Machine-learning estimates for materials that may not exist (not calculations)

We ran ML-r2SCAN on Al2CuPtO6 (space group P3m1) and found that its hole mass is 5.0 m0. When KMg6Ge2S17 (space group Pmm2) is calculated with ML-r2SCAN, the hole mass is 4.8 m0. When Cs2Ti(PO4)2 (space group P-3) is calculated with ML-r2SCAN, the hole mass is 12.1 m0. When Cr2CdBr8 (space group C2/m) is calculated with ML-r2SCAN+rVV10, the hole mass is 3.04 m0. We ran ML-r2SCAN+rVV10 on ZrSc7Cl12 (space group R-3) and found that its hole mass is 4.4 m0. We ran ML-r2SCAN+rVV10 on Sn6H8N4O4 (space group Cc) and found that its hole mass is 1.05 m0. We ran ML-r2SCAN+rVV10 on Zn3TiTe2F6 (space group C2/m) and found that its hole mass is 0.57 m0. When KVOBr4 (space group C2) is calculated with ML-r2SCAN, the hole mass is 2.06 m0. We ran ML-r2SCAN on Rb2MgNp3O12 (space group R-3m) and found that its hole mass is 17.3 m0. We ran ML-r2SCAN on Mg2HgS3 (space group Fdd2) and found that its hole mass is 1.50 m0. We ran ML-r2SCAN on Dy2Tl6Se5S (space group P4/mcc) and found that its hole mass is 0.320 m0. When VBeSe2 (space group Pmc2_1) is calculated with ML-r2SCAN+rVV10, the hole mass is 3.21 m0. We ran ML-r2SCAN+U+rVV10 on MnBi2Br4Cl4 (space group C2/m) and found that its hole mass is 4.0 m0. We ran ML-r2SCAN on Li5AgTe3 (space group C2/c) and found that its hole mass is 0.66 m0. We ran ML-r2SCAN on thallium zinc phosphate (space group P2_1) and found that its hole mass is 3.7 m0. We ran ML-r2SCAN on AcBiO2F2 (space group P2_1) and found that its hole mass is 3.04 m0.